Approximate values from a learned model for known or invented materials (not first-principles results):

Formula; Space group; Functional; E_surf [J/m^2]
YGaSb(01-18) surface; R3m, rhombohedral; ML-DFT (r2SCAN); 0.7
Rh2Be(109) surface; I4/mmm, tetragonal; ML-DFT (r2SCAN); 2.3
Gd2SnI2(0001) surface; P-3m1, trigonal; ML-r2SCAN+rVV10; 0.1
GdAl34BN36(0001) surface; P3m1, trigonal; ML-DFT (r2SCAN); 2.1